Properties predicted by machine learning for real and hypothetical materials

Compound; Symmetry; Case; Functional; Remark; Result
Zn0.4375Cd0.5625Se/Hg0.5Cd0.3125Mg0.1875Se on InP(001); -; -; ML-HSE06 with spin–orbit coupling; this method failed a lab check; valence band step from the second layer to the first layer -0.24 eV
glassy Cu73Ta22P5; -; -; ML-DFT-r2SCAN; a learned potential made the glass; formation energy relative to the pure elements 0.06 eV atom⁻¹
Lu3Zn on amorphous Al2O3; -; -; ML-DFT-r2SCAN; "a learned potential made the glass; this method failed a lab check"; EWF 3.42 eV
tetragonal CaTe4Zn3; I-42m, #121; Ca-site vacancy; ML-DFT-HSE06; further charges may be stable; trap level E_t − E_v (0/-1) 0.65 eV
Y2C3Te; C2/m; -; ML-r2SCAN+rVV10; -; hole mass 0.55 m_e
57.4MgO–36.2SiO2–6.4Ta2O5 glass (mol%); -; -; ML-DFT-HSE06; a learned potential made the glass; predicted gap with tail states 5.29 eV
tetragonal P2SiZn; I-42d, #122; native P interstitial; ML-r2SCAN with HSE06 band edges; further charges may be stable; trap level E_t − E_v (+1/0) 1.01 eV
tetragonal O7Ra3Zr2; I4/mmm, #139; Nb on the Zr site; ML-DD-RSH-CAM; further charges may be stable; trap level E_t − E_v (+1/0) 4.44 eV
Hf3Ge2Au7; P4/nmm; -; ML-DFT-r2SCAN; -; bulk elastic modulus 144 GPa
Fe3Ta4; C2/m; (11-2) surface; ML-DFT-r2SCAN; -; WF 4.62 eV
orthorhombic F2S4Sr5; Pnnm, #58; -; ML-DFT-r2SCAN; -; ΔH_f -2.85 eV atom⁻¹
CdS(0001)/MgRh interface; -; -; ML-DFT-r2SCAN; -; interface energy -0.12 J m-2
orthorhombic Al2O5Ti; Cmcm, #63; -; ML-r2SCAN+rVV10; -; predicted band gap 3.42 eV
tetragonal BaBi4Sb2Sn; P4/mmm, #123; -; ML-r2SCAN+rVV10; -; predicted band gap 0.00 eV
tetragonal Ag9Al2Ga; P4/mmm, #123; -; ML-DFT-r2SCAN; -; ΔH_f 0.00 eV atom⁻¹
Fm-3m CsH(111) contacted by P6_3/mmc V2AlC(0001); -; -; ML-r2SCAN+rVV10 with HSE06 band edges; this method failed a lab check; Φ_Bn 2.46 eV